Estimates for ideal, clean interfaces

When lanthanum gallate (100)/dysprosium oxide (110) is calculated with ML-predicted r2SCAN+rVV10, the work of separation is 1.88 J/m². When indium(110)/sodium telluride (110) is calculated with ML-predicted r2SCAN+rVV10 (remark: this method failed a lab check: work of separation), the work of separation is 0.42 J/m². When strontium sulfide (100)/osmium diphosphide (101) is calculated with ML-predicted r2SCAN+rVV10, the work of separation is 0.77 J/m². When platinum(110)/silver(100) is calculated with ML-predicted r2SCAN+rVV10, the work of separation is 2.91 J/m². When gadolinium scandate (100)/Rb2PtS2(001) is calculated with ML-predicted r2SCAN+rVV10, the work of separation is 0.3 J/m². We ran ML-predicted r2SCAN+rVV10 on zinc tin antimonide (100)/CdZnTe2(001) [zincblende (100)] and found that its work of separation is 0.48 J/m². When Ag3Sn(001)/dicalcium silicide (001) is calculated with ML-predicted r2SCAN+rVV10 (remark: this method failed a lab check: work of separation), the work of separation is 1.35 J/m². We ran ML-predicted r2SCAN+rVV10 on platinum diphosphide (110)/barium zirconate (110) and found that its work of separation is 1.43 J/m².